Machine-learning estimates, not calculations

ML-predicted HSE06 hybrid DFT gives an As_O-N_i pair in monoclinic HfO2 (space group P2_1/c) (remark: shallow levels aren't counted) a (0/2-) thermodynamic transition level above the valence band edge of 3.32 eV.